compound & symmetry & method & result \\
\hline
Mg$_2$RhBi & P4/mmm & ML-r²SCAN & CIELAB lightness 86.1 \\
C16H14P2O4 & P-1 & ML-r2SCAN+rVV10 shifted to the HSE06 gap & birefringence in the long-wavelength limit 0.253 \\
BiFeS$_3$ & R3c & ML-PBEsol+U & largest electromechanical coupling k_t² 10.50 % \\
SrPd$_6$As$_2$ & P4/mmm & ML-r²SCAN & imaginary part of the dielectric constant at a wavelength of 633 nm 17.1 \\